Ba3MnF6 (P2_1/c) / ML-r2SCAN+U / κ_L,min: 0.587 W/m-K
RaPb3O4 (P-62c) / ML-r2SCAN shifted to the HSE06 gap / index of refraction at 589 nm for light polarized perpendicular to the c-axis: 2.40
SrBaCuGe3 (Fmmm) / ML-r2SCAN meta-GGA / lowest plasma frequency ω_p: 1.10 eV
Sr3WO5F2 (Cmcm) / ML-r2SCAN meta-GGA / formation energy per atom including spin-orbit coupling: -3.29 eV atom⁻¹
Cs3PbGe2Br9 (P-3m1) / ML-r2SCAN+rVV10 shifted to the HSE06 gap / index of refraction at 589 nm: 2.61
TlCuZn14S16 (P-4m2) / ML-r2SCAN+rVV10 / predicted change in band gap per unit volumetric strain: -2.69 eV
Al12CoIr6Pd3 (Pmmm) / ML-r2SCAN meta-GGA / atomic volume: 13.8 A^3/atom
V2FeGe3 (P2_12_12_1) / ML-r2SCAN meta-GGA / cohesive energy E_c: 4.41 eV atom⁻¹
RuO2(110) [P4_2/mnm] deposited on Si(100) [Fd-3m] / ML-r2SCAN+rVV10 / smallest cross-interface atomic separation: 1.64 angstrom
RuAsP (P4mm) / ML-r2SCAN meta-GGA / vibrational part of the static dielectric constant: 11.4
Mg3Al (Pmmn) / ML-r2SCAN meta-GGA / imaginary part of the dielectric constant due to interband transitions at 1.25 eV: 57.8
Rb2ZnBr4 (P21/c) / ML-r2SCAN+rVV10 / energy of the next conduction band above the lowest one: 0.83 eV